All results below come from a machine-learned surrogate that estimates what the named method would give; none is a calculation or measurement. Some random noise has been added.

The ML-r2SCAN dopant segregation energy (best interface site relative to the semiconductor interior, negative if the interface is preferred) for a-AlO1.29N0.14 on Si(001) with substitutional As at the interface (remark: an idealized interface; a learned potential made the glass) is -0.7 eV.
Here the defect-pair binding energy (all species neutral, positive for attraction) for substitutional Cr on the W site immediately neighbouring the P_W substitutional defect in WSe2 monolayer is given by ML-HSE06 as 0.5 eV.
Within ML-r2SCAN, the work of separation after relaxation for B-terminated NbB2(0001) coated with CuAu(101), with 1.0e15 Zr atoms per square centimetre at the boundary (remark: not checked against measurements) comes to 3.1 J m-2.
With the ML-r2SCAN functional, the segregation energy per dopant atom for one Al atom in place of a host Si atom at the Si(001) face beneath a layer of a-Ga0.7La0.3O1.5 (remark: an idealized interface; a learned potential made the glass) works out to -1.00 eV.
We consider Tl on Si(001) with B substituting for Si at the interface (remark: an idealized interface), for which the ML-r2SCAN interface segregation energy (referenced to the dopant inside the semiconductor, negative if the best interface site attracts it) is -0.53 eV.
